Surrogate-model predictions

Crystal	Space group	Case	Functional	Binding energy (positive if they attract) (Lu_Hf(-1) + Mo_Hf(-4) → Lu_Hf–Mo_Hf(-5)) [eV]
HfO2	Pca21	Lu on Hf's site next to Mo on Hf's site	estimated HSE06 hybrid DFT	-0.41